Machine-learning estimates

Q: What does ML-r2SCAN+rVV10 give for monoclinic CaLaAgTe3 (calcium lanthanum silver telluride) in #11?
A: The isochoric specific heat at 298 K is 0.22 J/(g K).

Task: estimate the ML-r2SCAN meta-GGA result for rhombohedral Y3RhSe6 (yttrium rhodium selenide) in #148.
Answer: isochoric specific heat at 298 K 0.28 J/(g K)

Q: What does ML-r2SCAN+rVV10 give for monoclinic Ba4Bi2Ca4MoO2Ta in #15?
A: The isochoric specific heat at 298 K is 0.23 J/(g K).

Task: estimate the ML-r2SCAN+rVV10 result for orthorhombic SSr3Te2 in #71.
Answer: isochoric specific heat at 298 K 0.27 J/(g K)

Task: estimate the ML-r2SCAN meta-GGA result for rhombohedral Ga2WN4 (gallium tungsten nitride) in #146.
Answer: isochoric specific heat at 298 K 0.33 J/(g K)

Task: estimate the ML-r2SCAN meta-GGA result for Mn2Al5Cu3 in P-1.
Answer: isochoric specific heat at 298 K 0.52 J/(g K)

Q: What does ML-r2SCAN meta-GGA give for monoclinic Cu3H2O8Zr2 in #14?
A: The isochoric specific heat at 298 K is 0.53 J/(g K).

Task: estimate the ML-r2SCAN meta-GGA result for hexagonal ZnPtUO6 (zinc platinum uranium oxide) in #176.
Answer: isochoric specific heat at 298 K 0.29 J/(g K)